Estimated by a model fitted to DFT

orthorhombic TiSi(210) on tetragonal TeO2(100); ML-r2SCAN+rVV10 (remark: this method failed a lab check: work of separation); W_sep 1.2 J/m2
cubic TiC(100) on hexagonal GaN(10-10); ML-r2SCAN+rVV10 (remark: this method failed a lab check: work of separation); W_sep 1.7 J/m2
face-centered cubic Ac(111) on rhombohedral RbTbSe2(10-14); ML-r2SCAN+rVV10 (remark: this method failed a lab check: work of separation); W_sep 0.8 J/m2
δ-TaNi3(010) on rhombohedral BaNiF6(11-20); ML-r2SCAN+rVV10 (remark: this method failed a lab check: work of separation); W_sep 4.1 J/m2
Pm-3n Nb3Te(110) on P-62m Pt2Ge(10-10); ML-r2SCAN+rVV10; W_sep 5.3 J/m2
P63/mmc Pt2Si3(0001) on Pn-3m SiC2N4(110); ML-r2SCAN+rVV10 (remark: this method failed a lab check: work of separation); W_sep 0.8 J/m2
tetragonal KInTe2(211) on hexagonal BaNiO3(10-10); ML-r2SCAN+rVV10; W_sep 0.5 J/m2
monoclinic Ti8Se3(001) on cubic SiGe(110); ML-r2SCAN+rVV10 (remark: this method failed a lab check: work of separation); W_sep 2.6 J/m2
Sr(111) on MoO2(100) (tugarinovite structure); ML-r2SCAN+rVV10 (remark: this method has passed no lab check, and failed one on pairs that react); W_sep 2.1 J/m2
face-centered cubic Pd(100) on cubic SrTl(110); ML-r2SCAN+rVV10; W_sep 3.1 J/m2
tetragonal Ti2N(110) on rhombohedral Ni3C(10-14); ML-r2SCAN+rVV10; W_sep 5.6 J/m2
orthorhombic ScGe(010) on trigonal Er2O2Se(0001); ML-r2SCAN+rVV10 (remark: this method failed a lab check: work of separation); W_sep 1.4 J/m2
AlB2-type YbSi2(11-20) on hexagonal Be(0001); ML-r2SCAN+rVV10; W_sep 1.7 J/m2
R-3m SrSn2As2(0001) on R-3m PdCoO2(0001); ML-r2SCAN+rVV10; W_sep 2.5 J/m2
Pm-3m NbIr3(100) on P4/nmm ZrSiS(001); ML-r2SCAN+rVV10; W_sep 2.6 J/m2
cubic BaSe(100) on cubic Li2Te(110); ML-r2SCAN+rVV10; W_sep 0.4 J/m2
cubic SrS(100) on orthorhombic PtGeSe(010); ML-r2SCAN+rVV10; W_sep 0.5 J/m2
Fd-3m La2Hf2O7(110) on F-43m ZnTe(110); ML-r2SCAN+rVV10; W_sep 0.4 J/m2
P63/mmc Re(10-11) on Fm-3m ScS(100); ML-r2SCAN+rVV10; W_sep 2.4 J/m2
cubic VH2(111) on orthorhombic WP2(021); ML-r2SCAN+rVV10; W_sep 1.5 J/m2
monoclinic Pd7Se2(100) on tetragonal TiSb2(112); ML-r2SCAN+rVV10; W_sep 2.6 J/m2
Ce(111) on Ta2O5(100) (B-type pentoxide structure); ML-r2SCAN+rVV10 (remark: this method failed a lab check: a work of adhesion's change between two substrates); W_sep 2 J/m2
tetragonal HfH2(101) on D0a Cu3Al(001); ML-r2SCAN+rVV10; W_sep 2.5 J/m2
Pm-3m NbO(100) on P6/mmm LaZn5(10-10); ML-r2SCAN+rVV10; W_sep 2.7 J/m2
cubic RuAl(111) on tetragonal Ti5Te4(110); ML-r2SCAN+rVV10; W_sep 2.9 J/m2
cubic TiW(110) [bcc (110)] on NaCl-type InTe(110); ML-r2SCAN+rVV10; W_sep 2.6 J/m2
chalcopyrite MgGeP2(110) on rhombohedral NaLuS2(10-14); ML-r2SCAN+rVV10; W_sep 0.7 J/m2
cubic TiCoSb(100) on tetragonal LaCuOS(001); ML-r2SCAN+rVV10; W_sep 1.9 J/m2
Fm-3m LaH2(110) on P4/mmm NbRu(111); ML-r2SCAN+rVV10; W_sep 2.7 J/m2
CsCl-type TiTc(111) on α-CaF2(111); ML-r2SCAN+rVV10 (remark: this method failed a lab check: work of separation); W_sep 0.7 J/m2
cubic YPd3(111) on cubic YH2(111); ML-r2SCAN+rVV10; W_sep 2.1 J/m2
tetragonal Mo5Si3(110) on ζ-Fe2N-type W2C(010); ML-r2SCAN+rVV10; W_sep 4.7 J/m2